Machine-learning estimates, not calculations

4H-SiC, interstitially diffusing In with charge +1
functional: surrogate HSE06
energy barrier for diffusion (excluding formation): 2.25 eV

Al2O3, +2 state of interstitial He atoms, corundum
functional: ML-predicted r2SCAN
hopping barrier for long-range diffusion: 3.02 eV

GaSb (F-43m), Ba migration by the vacancy mechanism, zinc-blende, on Ga's site, paired with a vacancy of Ga, charge -4
functional: estimated r2SCAN
energy barrier for diffusion (excluding formation): 2.45 eV

ZnSe (F-43m), interstitial Cr diffusion, zinc-blende, charge +1
functional: surrogate r2SCAN
diffusion barrier: 0.55 eV